Rh(001)/B-terminated aluminium diboride-structured VB2(0001) by ML-r2SCAN+rVV10 (remark: this method failed a lab check) -> ideal work of separation 5.20 J/m2
Pt(001)/orthorhombic perovskite-structured CaTiO3(001) by ML-r2SCAN+rVV10 (remark: this method failed a lab check) -> ideal work of separation 1.26 J/m2
Na(110)/Ti-terminated 312 MAX-structured Ti3AlC2(0001) by ML-r2SCAN+rVV10 (remark: this method failed a lab check) -> ideal work of separation 1.39 J/m2
Mo(110)/BaO-terminated cubic perovskite-structured BaZrO3(001) by ML-r2SCAN+rVV10 (remark: this method failed a lab check) -> ideal work of separation 0.93 J/m2
Ag(111) on ReB2(10−10) (rhenium diboride structure) by ML-r2SCAN+rVV10 (remark: this method failed a lab check) -> ideal work of separation 2.74 J/m2
W(110)/BaO-terminated cubic perovskite-structured BaZrO3(001) by ML-r2SCAN+rVV10 (remark: this method failed a lab check) -> ideal work of separation 1.01 J/m2
RuAl(110)/rutile-structured ZnF2(100) by ML-r2SCAN+rVV10 (remark: this method failed a lab check) -> ideal work of separation 0.96 J/m2
Pt(001) on La2O3(0001) (A-type sesquioxide structure) by ML-r2SCAN+rVV10 (remark: this method failed a lab check) -> ideal work of separation 1.46 J/m2
Mo(110)/B-terminated CuAl2-structured W2B(001) by ML-r2SCAN+rVV10 (remark: this method failed a lab check) -> ideal work of separation 5.43 J/m2
Sn(100) on Ti2N(111) (anti-rutile structure) by ML-r2SCAN+rVV10 (remark: this method failed a lab check) -> ideal work of separation 1.90 J/m2
Tl(0001)/fluorite-structured SrF2(111) by ML-r2SCAN+rVV10 (remark: this method failed a lab check) -> ideal work of separation 0.31 J/m2
Tl(0001) on ZrSiO4(101) (zircon structure) by ML-r2SCAN+rVV10 (remark: this method failed a lab check) -> ideal work of separation 0.70 J/m2